These calculated values have been blurred a little, so none is exact

monoclinic HfO2 (P21/c), Sr on Hf's site next to interstitial Li
functional: approximate HSE06
fixed-charge binding energy for Sr_Hf(-2) + Li_i(+1) → Sr_Hf–Li_i(-1): 0.41 eV

4H-SiC, complex of boron replacing a carbon atom and a Cl_C substitution
functional: approximate HSE06
binding energy (positive if they attract) (B_C(-1) + Cl_C(+1) → B_C–Cl_C(0)): 0.71 eV